# Output of a DFT surrogate (not first-principles results)

crystal & space group & functional & estimated E_g [eV] \\
\hline
Tl3Pu3HfS8 & R-3m & ML-DFT-HSE06 & 1.80 \\
Li₇P₃S₁₁ & P-1 & ML-DD-r2SCANH with spin-orbit coupling & 4.62 \\
I₈H₈F₂CoN₄S₂ & C2/c & ML-DFT-HSE06 & 2.05 \\
NaCa₃SiS₃ & I-43m & ML-DFT-HSE06 & 2.20 \\
CsMg₂Cl₅ & Cmcm & ML-DFT-HSE06 & 6.19 \\
Ca₂MgAl₂In₄Te₁₂ & P2₁/c & ML-HSE06+D3 & 1.88 \\
Au₃LiMo₃Se₅ & P-1 & ML-DFT-HSE06 & 0.68 \\
YHSe & P-6m2 & ML-DFT-HSE06 & 2.37 \\
YPa₂MnIn₃Se₉ & Pmmn & ML-DFT-HSE06 & 1.30 \\
GaMoO₂ & P-1 & ML-DFT-HSE06 & 0.00 \\
NbV₂Te₄ & C2/m & ML-DFT-HSE06 & 0.00 \\
CaSr₂Ag₂Sn₂ & R-3m & ML-DFT-HSE06 & 0.00 \\
Ba₃Ga₂(HPO₃)₆ & R-3 & ML-DFT-HSE06 & 7.22 \\
InTi2Se & I222 & ML-DFT-HSE06 & 0.00 \\
Sr₂RuH₆ & Fm-3m & ML-DFT-HSE06 & 3.80 \\
Y₁₆ZrMo₇O₄₈ & P1 & ML-DFT-HSE06 & 2.96 \\